| Formula | Space group | Functional | Worst-axis ρ$_{0λ}$ [×10⁻¹⁶ Ω m²] |
|---|---|---|---|
| AgHgCdTe3 | R-3m | ML-r²SCAN+rVV10 | 37.4 |
| Li$_{2}$Mg$_{9}$Sr | No. 141 | ML-r2SCAN | 25.2 |
| Zn$_{15}$ScSr$_{42}$N$_{8}$ | No. 4 | ML-r2SCAN | 128 |
| Pd$_{18}$ZnNb$_{2}$ZrHf$_{2}$ | No. 156 | ML-r2SCAN | 71 |
| ErSc6Cu9Sb2P4 | R3m | ML-r2SCAN | 102 |
| MnSc$_{2}$C$_{3}$ | No. 55 | ML-r2SCAN | 58 |
| YPd2GeGa2 | P-3m1 | ML-r2SCAN | 16.8 |
| Hf$_{4}$CaTe$_{8}$ | No. 166 | ML-r2SCAN | 213 |
| Pd6GaSi | P4/mmm | ML-r2SCAN | 12.8 |
| PdLaC$_{16}$ | No. 70 | ML-r2SCAN | 90 |
| NbRuBa$_{2}$O$_{6}$ | No. 87 | ML-r2SCAN | 37.7 |
| Pt$_{3}$Ir$_{2}$Sc$_{3}$ | No. 160 | ML-r2SCAN | 19.4 |